Values estimated by a neural network for real and hypothetical materials (not first-principles results)

crystal, symmetry, theory, real part of the dielectric function at 633 nm
Al2SrCa, No. 38, ML-r²SCAN, -4
Ca3Ni2Cu4P6, Immm, ML-r²SCAN, 2